Estimates from a network trained on simulations for real and hypothetical materials (not first-principles results).

We ran ML-r²SCAN on monoclinic Cu3MgGaSnO6 (space group C2, No. 5) and found that its distance to the next valence band is 0.019 eV.
We ran ML-r²SCAN on Mg3Mo4O15 (space group P-421m) and found that its distance to the next valence band is 0.000 eV.
When tetragonal Ba2TeS (space group P4/mmm, No. 123) is calculated with ML-r²SCAN+rVV10, the distance to the next valence band is 0.001 eV.
We ran ML-r²SCAN on orthorhombic SiOI2 (space group Pna2_1, No. 33) and found that its distance to the next valence band is 0.004 eV.
When monoclinic K3HfVS2O8 (space group P2_1/m, No. 11) is calculated with ML-r²SCAN, the distance to the next valence band is 0.065 eV.
When triclinic Na2MgCuF8 (space group P-1, No. 2) is calculated with ML-r²SCAN, the distance to the next valence band is 0.363 eV.
We ran ML-r²SCAN+rVV10 on monoclinic Tl6S5 (space group C2/m, No. 12) and found that its distance to the next valence band is 0.307 eV.
We ran ML-r²SCAN on monoclinic LiBi(SO4)2 (space group P2_1/m, No. 11) and found that its distance to the next valence band is 0.017 eV.